Properties predicted by machine learning for real and hypothetical materials (not calculations)

Cd(0001) on Zr-ended SrZrO3(010) (orthorhombic perovskite structure)
functional: ML-r²SCAN+rVV10
remark: this method failed a lab check
W_sep: 0.7 J/m^2

B-ended MgB2(10−14) covered by CoAl(110)
functional: ML-r²SCAN+rVV10
remark: this method failed a lab check
W_sep: 2.8 J/m^2

N-ended tungsten carbide-type TaN(0001) covered by Ca(001)
functional: ML-r²SCAN+rVV10
remark: this method failed a lab check
W_sep: 3.6 J/m^2

Li3PO4(110) covered by Pd(001)
functional: ML-r²SCAN+rVV10
remark: this method failed a lab check
W_sep: 0.7 J/m^2

Mo2C(101) covered by TiN(001)
functional: ML-r²SCAN+rVV10
remark: this method failed a lab check
W_sep: 3.0 J/m^2

Ti-ended PbTiO3(100) covered by RuAl(110)
functional: ML-r²SCAN+rVV10
remark: this method failed a lab check
W_sep: 1.7 J/m^2

TiN(001) on Ca-ended CaZrO3(010) (orthorhombic perovskite structure)
functional: ML-r²SCAN+rVV10
remark: this method failed a lab check
W_sep: 1.1 J/m^2

ZrSi(210) covered by CuPd(110)
functional: ML-r²SCAN+rVV10
remark: this method failed a lab check
W_sep: 3.6 J/m^2

LaB6(111) covered by Ir(111)
functional: ML-r²SCAN+rVV10
remark: this method failed a lab check
W_sep: 3.1 J/m^2

LiYF4(112) covered by Ag(111)
functional: ML-r²SCAN+rVV10
remark: this method failed a lab check
W_sep: 0.4 J/m^2

Cd(0001) on TiSi2(001) (C49 structure)
functional: ML-r²SCAN+rVV10
remark: this method failed a lab check
W_sep: 1.3 J/m^2

LiGaO2(100) covered by Rh(001)
functional: ML-r²SCAN+rVV10
remark: this method failed a lab check
W_sep: 2.2 J/m^2

Hf-ended SrHfO3(101) covered by Bi(0001)
functional: ML-r²SCAN+rVV10
remark: this method failed a lab check
W_sep: 0.5 J/m^2

Ta2O5(100) covered by Mo(110)
functional: ML-r²SCAN+rVV10
remark: this method failed a lab check
W_sep: 2.0 J/m^2

SrO(110) covered by Fe(110)
functional: ML-r²SCAN+rVV10
remark: this method failed a lab check
W_sep: 1.7 J/m^2

W(110) on TiSi2(010) (C54 structure)
functional: ML-r²SCAN+rVV10
remark: this method failed a lab check
W_sep: 4.5 J/m^2

C49-type TiSi2(001) covered by TiAl(101)
functional: ML-r²SCAN+rVV10
remark: this method failed a lab check
W_sep: 3.5 J/m^2

RhSi(110) covered by Pt3Sn(111)
functional: ML-r²SCAN+rVV10
remark: this method failed a lab check
W_sep: 3.0 J/m^2

RuB2(110) covered by W(110)
functional: ML-r²SCAN+rVV10
remark: this method failed a lab check
W_sep: 5.1 J/m^2

Rh(111) on IrSi(010) (MnP structure)
functional: ML-r²SCAN+rVV10
remark: this method failed a lab check
W_sep: 4.5 J/m^2

CaMoO4(001) covered by Sr(111)
functional: ML-r²SCAN+rVV10
remark: this method failed a lab check
W_sep: 1.3 J/m^2

LiYF4(112) covered by Pb(001)
functional: ML-r²SCAN+rVV10
remark: this method failed a lab check
W_sep: 0.2 J/m^2

Pd(001) on RhSi(110) (FeSi structure)
functional: ML-r²SCAN+rVV10
remark: this method failed a lab check
W_sep: 3.9 J/m^2

Ta-ended tungsten carbide-type TaN(10−11) covered by La(001)
functional: ML-r²SCAN+rVV10
remark: this method failed a lab check
W_sep: 2.8 J/m^2

LaInO3(001) covered by W(110)
functional: ML-r²SCAN+rVV10
remark: this method failed a lab check
W_sep: 2.8 J/m^2

CaF2(110) covered by Ni(001)
functional: ML-r²SCAN+rVV10
remark: this method failed a lab check
W_sep: 0.7 J/m^2

In(101) on InTaO4(010) (wolframite structure)
functional: ML-r²SCAN+rVV10
remark: this method failed a lab check
W_sep: 0.8 J/m^2

Pd(001) on B-ended AlB2(0001) (aluminium diboride structure)
functional: ML-r²SCAN+rVV10
remark: this method failed a lab check
W_sep: 4.3 J/m^2

Ni(001) on Mo2C(101) (ζ-Fe2N structure)
functional: ML-r²SCAN+rVV10
remark: this method failed a lab check
W_sep: 4.3 J/m^2

Ti5Si3(10−10) covered by Na(110)
functional: ML-r²SCAN+rVV10
remark: this method failed a lab check
W_sep: 1.2 J/m^2

SnO2(100) covered by RuAl(110)
functional: ML-r²SCAN+rVV10
remark: this method failed a lab check
W_sep: 2.4 J/m^2

Tl(0001) on Ni2Si(101) (Co2Si structure)
functional: ML-r²SCAN+rVV10
remark: this method failed a lab check
W_sep: 1.7 J/m^2